Surrogate-model predictions

{"formula": "4H-SiC", "case": "one Re atom in place of a host Si atom as a nearest neighbour of one Ga atom in place of a host Si atom", "xc": "ML-estimated HSE06", "binding energy with the Fermi level at the conduction band's bottom [eV]": -0.52}
{"formula": "α-Al2O3", "case": "Be on Al's site next to interstitial F", "xc": "estimated HSE06", "remark": "shallow levels aren't counted", "ε(0/-1) − E_V [eV]": 1.93}
{"formula": "wurtzite GaN", "sg": "P63mc", "case": "Al on Ga's site next to As on Ga's site", "xc": "ML-predicted HSE06", "remark": "shallow levels aren't counted", "transition level above valence band (+2/0) [eV]": 2.47}
{"formula": "monoclinic HfO2", "sg": "P21/c", "case": "substitutional Re on the Hf sublattice paired with an Y atom occupying a Hf site", "xc": "surrogate HSE06", "remark": "shallow levels aren't counted", "ε(+1/0) above the valence band maximum [eV]": 2.79}